compound	symmetry	case	method	k_L (no isotope scattering) [W/m·K]
AlBaGeH	P3m1	calculated at 300 K	ML-r²SCAN	9.3
NbO5P	P41212	calculated at 300 K	ML-r²SCAN	4.3